Output of a DFT surrogate for possibly hypothetical materials

When Ca7MgO8 in Cm (T/K = 300) is calculated with ML-DFT-r2SCAN, the isotopically pure lattice thermal conductivity is 8.4 W/(m K).